ML estimates for possibly hypothetical materials.

Calculations on Fr₄Nb₁₄O₂₃ [Cmmm, no. 65] with ML-r2SCAN yield an atomisation energy per atom of 6.40 eV/atom.
Calculations on Al2SeS2 [I41md] with ML-r2SCAN yield a maximum thickness-shear electromechanical coupling coefficient k² of 1.2 %.
Calculations on Hf₄TaC₅ [I4/m, no. 87] with ML-r2SCAN yield a mean ε2 over 800–2500 nm (interband only, no Drude term) of 9.7.
Calculations on Ti₅Ru₄Nb [P4/mmm, no. 123] with ML-r2SCAN yield an imaginary dielectric function ε2 (interband only) at 1.25 eV of 22.6.
Calculations on TmSnGe [Cmcm] with ML-r2SCAN yield a reflectivity at the bottom of the spectral dip of 48.3 %.
Calculations on TiBe₅ [F4̄3m, no. 216] with ML-r2SCAN yield a longitudinal speed of sound of 9.89 km s⁻¹.
With ML-r2SCAN, we obtain for TiVAl [P6₃/mmc, no. 194] a mean ε2 over 800–2500 nm (interband only, no Drude term) of 30.8.
Calculations on MnAsF₅ [C2/c, no. 15] with ML-r2SCAN+U yield a separation between the lowest conduction band and the next one of the same spin of 0.24 eV.